Surrogate-model predictions

C15 YPt₂(110)/tetragonal ZrSiS(001) interface
functional: ML-predicted r2SCAN+rVV10
W_sep: 1.3 J/m²

cubic MgSe(100)/tetragonal BaZrN₂(001) interface
functional: ML-predicted r2SCAN+rVV10
W_sep: 0.6 J/m²